Estimates, from a fitted model

Columns: ML-estimated band gap [eV]; ML-estimated dielectric constant; ML-estimated θ_D [K]; ML-estimated melting temperature T_m [K]; ML-estimated enthalpy of formation from the elements [eV/atom]
Ca$_{2}$Fe$_{0.99}$Y$_{0.01}$OsO$_{6}$ = 1.21 24.1 490 1900 -2.29
CsSnP = 1.03 11.8 189 970 -0.46
Fe$_{4}$TiSe$_{3.8}$Te$_{0.2}$O$_{4}$ = 0.51 22.0 299 1300 -1.26
Sn$_{0.13}$Ge$_{0.87}$Se (Pnma, orthorhombic) = 1.08 25.8 210 810 -0.29
PrNaO$_{2}$ = 4.55 18.0 390 2000 -2.94
RbTaSe2O7 = 4.50 19.6 264 1100 -1.83
K$_{2}$Cu$_{2}$SnSe$_{4}$ (Ibam, orthorhombic) = 1.47 11.2 191 1000 -0.75
RbDyTe$_{2}$ = 2.29 11.2 175 1600 -1.58